Learned estimates of DFT results for known or invented materials

Within ML-HSE06, C19H12O2S [P-1] is found to have a predicted band gap of 2.87 eV.